crystal & space group & functional & CBM effective mass [m_e] \\
\hline
O6 Sc1 Sm3 & R$\bar{3}$, no. 148 & ML-r²SCAN & 0.60 \\
Na1 S4 Si1 Y1 & P2$_{1}$, no. 4 & ML-r²SCAN & 1.34 \\
As2 Ba1 O8 Zn2 & R$\bar{3}$, no. 148 & ML-r²SCAN & 0.38 \\
Ru1 Se1 Te1 & Fdd2, no. 43 & ML-r²SCAN & 0.68 \\
CsHo(CO3)2 & C2/c & ML-r²SCAN & 1.11 \\
C$_{10}$H$_{9}$Cr$_{2}$N$_{3}$O$_{8}$ & P$\bar{1}$, no. 2 & ML-r2SCAN+rVV10 & 13.6 \\
In8Os3RuO24 & P-1 & ML-r²SCAN & 3.8 \\
Ba3Tl2WO9 & P-3m1 & ML-r²SCAN & 0.39 \\
Na2 O5 Os1 & P2$_{1}$/c, no. 14 & ML-r²SCAN & 6.0 \\
Ba1 K1 O4 V1 & P2$_{1}$2$_{1}$2$_{1}$, no. 19 & ML-r²SCAN & 8.0 \\
Br2 F4 K2 Pt1 & C2/m, no. 12 & ML-r2SCAN+rVV10 & 1.32 \\
C$_{20}$H$_{28}$Cd$_{3}$N$_{2}$O$_{20}$ & P$\bar{1}$, no. 2 & ML-r2SCAN+rVV10 & 10.7 \\